Using Mo9As2O31? Its ML-estimated θ_D is 340 K.
By comparison, the ML-estimated Young's modulus of Ta0.26V0.74C (Fm-3m, cubic) is 504 GPa.
By comparison, the ML-estimated Debye temperature of Ni3Te16Ir4 is 215 K.
Keep in mind that the ML-estimated forbidden gap of Er3MnGaS7 is 2.56 eV.
We note that CaCr4H2O8 has an ML-estimated linear expansion coefficient of 10.2 10⁻⁶/K.
Thanks — so K3Y3As2S11 has an ML-estimated band gap of 2.2 eV, right?
Datasheet — RbSc0.01Y0.99S2
ML-estimated band gap energy ........ 3.91 electron volts
The ML-estimated refractive index of La2CuRuO6 is usually quoted as 3.08.
AgRu (P4/mmm, tetragonal): ML-estimated lattice constant c = 5.3 Angstrom
At room temperature, NdAsS has an ML-estimated electrical resistivity of 83 μΩ cm.
NaAg1.5Li0.5Sb shows an ML-estimated bandgap of around 0.69 eV.
Key facts about Ni0.36Cu0.64Al2O4
• ML-estimated bulk modulus: 220 GPa